Output of a DFT surrogate (not calculations).

a-Ge-Hf-Nb-Si-O (cation ratio Ge:Hf:Nb:Si = 36:33:26:5) was studied in ML-r²SCAN (remark: a learned potential made the glass), where its static dielectric constant equals 12.3.
The (10-1) surface of CsK(OH)2 (space group P21) was studied in ML-r²SCAN, where its surface energy equals 0.20 J/m².
Within ML-r2SCAN+rVV10, a Ru (0001) contact to single-layer HfS$_{2}$ is found to have a unrelaxed work of separation of 1.62 J/m².
Within ML-r²SCAN, Sn$_{3}$Ti$_{4}$ (space group I4/mmm) is found to have a formation energy of -0.32 eV per atom.
Li$_\text{Zn}$ in ZnS (space group R3m) (in the growth regime where the defect forms most readily) was studied in ML-r2SCAN with HSE06 band edges (remark: further charges may be stable), where its formation energy with Fermi level in mid gap equals -0.21 eV.
Within ML-r2SCAN+rVV10 with HSE06 band edges, Fm-3m Cu(100) on I-42d CdSnAs2(101) (remark: this method failed a lab check) is found to have an electron barrier of -0.11 eV.
Within ML-r²SCAN, the (100) face of Mo$_{2}$ZnSi$_{2}$ (space group P4/mbm) is found to have a surface energy of 1.92 J/m².
The (114) face of SrSeO$_{4}$ (space group I4$_{1}$/a) (from the bulk band edges) was studied in ML-HSE, where its ionization energy equals 8.84 eV.
Within ML-r²SCAN, amorphous nickel-titanium-nitrogen (68 at.% Ni, 7 at.% Ti and 25 at.% N) (remark: a learned potential made the glass) is found to have a density of 7.46 g/cm³.
Within an ML model of the study of adsorption in HSE06 (starting from r2SCAN+rVV10's structures), the (010) face of BaY$_{2}$O$_{4}$ (space group Pnma) is found to have an adsorption energy of CO by HSE06 of -0.63 eV.
Within ML-r2SCAN+rVV10 with HSE06 band edges, Rb$_{2}$S$_{3}$ (100) [Cmc2$_{1}$] contacted by Ni (111) [Fm-3m] (remark: this method failed a lab check) is found to have an electron barrier of 1.52 eV.
Within ML-r2SCAN+rVV10 with HSE06 band edges, a HfN (100) contact to single-layer Sb$_{2}$Te$_{3}$ (remark: this method failed a lab check) is found to have an electron barrier of -0.41 eV.
GdBi$_{2}$O$_{4}$Br (space group P4/mmm) was studied in ML-r2SCAN and PBEsol, where its electronic permittivity equals 6.02.
P63/m Ti3Se4(11-20) on R-3m CaCN2(01-12) was studied in ML-r2SCAN+rVV10 with HSE06 band edges (remark: this method failed a lab check), where its electron barrier equals 2.57 eV.
Within ML-r2SCAN+rVV10, Nb (110)/Sr-terminated SrSnO$_{3}$ (010) (remark: this method failed a lab check) is found to have a work of separation of 1.32 J/m².
Within ML-HSE, TiNb$_{3}$S$_{6}$ (space group P6$_{3}$/mcm) is found to have an estimated band gap of 0.00 eV.
CuPd (110)/Li$_{2}$CO$_{3}$ (001) was studied in ML-r2SCAN+rVV10 with HSE06 band edges, where its electron barrier equals 4.22 eV.
a-Si$_{28.8}$Al$_{5.5}$Ta$_{2.6}$O$_{44.1}$N$_{18.9}$ was studied in an ML model of a learned potential, where its density equals 3.03 g/cm³.
CuAu (101)/Al-terminated Ti$_{2}$AlC (0001) was studied in ML-r2SCAN+rVV10 (remark: this method failed a lab check), where its work of separation equals 2.96 J/m².
amorphous Si40La36Al24 oxynitride with 7% N was studied in ML-r²SCAN (remark: a learned potential made the glass), where its estimated gap with tail states equals 3.84 eV.
Cu and Sc on each other's sites in Sc3CuC (space group Pm-3m) (charge: 0) was studied in ML-r²SCAN, where its energy to exchange two nearby atoms equals 2.56 eV.
Within ML-r2SCAN+rVV10 with HSE06 band edges, MoTe$_{2}$ (0001) [P6$_{3}$/mmc] contacted by TiSe$_{2}$ (0001) [P-3m1] (remark: this method failed a lab check) is found to have an electron barrier of 0.95 eV.
V$_\text{Ga}$ in ZnGa$_{6}$SiAs$_{8}$ (space group F-43m) was studied in ML-r2SCAN with HSE06 band edges (remark: further charges may be stable), where its transition level above valence band (+1/0) equals 0.34 eV.
Within ML-r²SCAN, Ti$_{3}$NbC$_{3}$ (space group R3m) is found to have a phonon-limited resistivity at 300 K of 46.2 μΩ cm.
The (001) surface of RbNaAl2Si2 (space group Pmma) was studied in an ML model of the study of adsorption in HSE06+D4 (starting from r2SCAN's structures), where its adsorption energy of N by HSE06+D4 equals 0.39 eV.
Ge/MgS0.875Te0.125 on GaAs(110) was studied in ML-HSE06 + spin-orbit coupling (remark: this method failed a lab check), where its electron barrier from the first layer into the second equals 0.43 eV.
CeZr$_{7}$O$_{16}$ (space group C2) was studied in ML-HSE, where its estimated band gap equals 3.82 eV.
Within ML-r2SCAN+rVV10, La$_{3}$InSi$_{2}$Sb$_{2}$ (space group I-43m) is found to have a formation energy of -0.91 eV per atom.
a-Si$_{32.3}$Zr$_{9.1}$O$_{10}$N$_{48.6}$ was studied in ML-r²SCAN (remark: a learned potential made the glass), where its static dielectric constant equals 11.8.
Within ML-r2SCAN+rVV10, a-W-Sn-O (cation ratio W:Sn = 67:33) (remark: a learned potential made the glass) is found to have a formation energy of -2.08 eV/atom.
The (101) face of Ca$_{2}$Cr$_{2}$O$_{7}$ (space group P-1) (from the bulk band edges) was studied in ML-r2SCAN+U, where its ionization energy equals 5.28 eV.
The (110) surface of Cs2TlSb (space group Fm-3m) was studied in ML-r2SCAN+rVV10, where its ionization energy equals 2.66 eV.